Rough figures, taken from calculations and perturbed at random

According to approximate HSE06, titanium-site magnesium paired with oxygen-site fluorine in tetragonal strontium titanate (remark: sensitive to the host's soft mode; the perfect host can distort, which the reference lacks; the host may rearrange around F_O–Mg_Ti(+1)) has a transition level ε(+/-) measured down from the CBM of 2.19 eV.

According to approximate HSE06, oxygen-site nitrogen paired with oxygen-site nitrogen in rutile tin dioxide [P42/mnm, #136] has a transition level ε(3+/2+) measured down from the CBM of 1.41 eV.

At the approximate HSE06 level, copper at an interstitial site paired with hafnium-site barium in m-hafnium oxide (remark: Ba_Hf–Cu_i(+3) may not be converged; the host may rearrange around Ba_Hf–Cu_i(+3)) shows a transition level ε(3+/2+) measured down from the CBM of 5.25 eV.

At the approximate HSE06 level, zirconium-site tungsten in m-zirconia shows a transition level ε(+/0) measured down from the CBM of 1.7 eV.

At the approximate HSE06 level, a native gallium interstitial paired with gallium-site aluminum in β-gallium oxide shows a transition level ε(3+/+) measured down from the CBM of -0.03 eV.

At the approximate HSE06 level, Cl on S's site next to a vacancy of S in zinc-blende ZnS [F-43m] shows a transition level ε(3+/+) measured down from the CBM of 1.9 eV.

According to approximate HSE06, oxygen-site nitrogen paired with oxygen-site nitrogen in quartz (silica) [P3221, #154] (remark: the host may rearrange around N_O–N_O(+2)) has a transition level ε(2+/+) measured down from the CBM of 6.53 eV.

According to approximate HSE06, silicon-site phosphorus paired with silicon-site hafnium in beta-silicon nitride has a transition level ε(+/-) measured down from the CBM of 1.87 eV.

At the approximate HSE06 level, a silicon divacancy in zincblende SiGe (atomically ordered alloy) (remark: v_Si–v_Si(+1) can rearrange into a lower defect; v_Si–v_Si(0) can rearrange into a lower defect; v_Si–v_Si can rearrange into a lower defect) shows a transition level ε(+/0) measured down from the CBM of 0 eV.

At the approximate HSE06 level, a vacancy on the indium sublattice paired with phosphorus-site sulfur in InP (indium phosphide) (remark: S_P–v_In(+4) can rearrange into a lower defect; the host may rearrange around S_P–v_In(+4); S_P–v_In(+1) can rearrange into a lower defect; S_P–v_In can rearrange into a lower defect; at or just beyond a band edge in HSE06) shows a transition level ε(4+/+) measured down from the CBM of 1.01 eV.

At the approximate HSE06 level, tellurium-site arsenic paired with tellurium-site arsenic in CdTe (cadmium telluride) (remark: a lower state of As_Te–As_Te(-1) may be missing; a lower state of As_Te–As_Te(+1) may be missing) shows a transition level ε(+/-) measured down from the CBM of 0.84 eV.

According to approximate HSE06, Zn on Si's site next to Zn on Si's site in diamond cubic Si [Fd-3m] has a transition level ε(+/0) measured down from the CBM of 1.57 eV.